Be2ZnPoS4 (Pmn21, orthorhombic), at 300 K / ML-r2SCAN meta-GGA / lattice thermal conductivity κ_pure of isotopically pure material: 8.8 W m⁻¹ K⁻¹
melt-quenched amorphous Y14.7Si13.6Ta9.4O41.1N21.2 / ML-HSE06 hybrid DFT (remark: a learned potential made the glass) / predicted electronic band gap taking tail states into account: 3.79 eV
melt-quenched amorphous Ti-Si-La-Nb-O (cation ratio Ti:Si:La:Nb = 46:25:18:11) / ML-r²SCAN with HSE06's shift (remark: a learned potential made the glass; this method failed a lab check) / predicted band gap energy by the Tauc method: 4.32 eV
Na3Li3P2 (P63/mmc, hexagonal) / ML-r²SCAN+rVV10 / hole effective mass: 1.02 mₑ